# Neural-network predictions for known or invented materials (not calculations)

We ran ML-r²SCAN on amorphous SiO2/HfO2 with a mixed-oxide dipole layer (50% La, 50% Tc) (remark: a learned potential made the glass; this method failed a lab check; the HfO2 is largely crystalline) and found that its threshold shift is -0.470 V.